Estimated by a model fitted to DFT

| compound | functional | remark | ideal work of separation [J/m2] |
|---|---|---|---|
| film of tetragonal NbPd3(101) on orthorhombic gallium(100) | surrogate r2SCAN+rVV10 | - | 3.5 |
| Pnma Pt2Ge3(100) on Pm-3m RbCaF3(110) | surrogate r2SCAN+rVV10 | this method failed a lab check: work of separation | 0.74 |
| film of cubic iron(110) on cubic potassium chloride (110) | surrogate r2SCAN+rVV10 | this method failed a lab check: work of separation | 0.45 |
| film of cubic palladium(111) on tetragonal pentatungsten trisilicide (101) | surrogate r2SCAN+rVV10 | - | 4.68 |
| film of monoclinic Co2Al9(001) on cubic LuNiSb(110) | surrogate r2SCAN+rVV10 | this method failed a lab check: work of separation | 2.4 |
| film of tetragonal tin(101) on cubic lanthanum tristannide (111) | surrogate r2SCAN+rVV10 | - | 1.2 |
| film of hexagonal LaZn5(10-10) on cubic lithium sulfide (110) | surrogate r2SCAN+rVV10 | this method failed a lab check: work of separation | 1.25 |
| film of cubic YPt3(111) on cubic LaMg(111) | surrogate r2SCAN+rVV10 | - | 3.44 |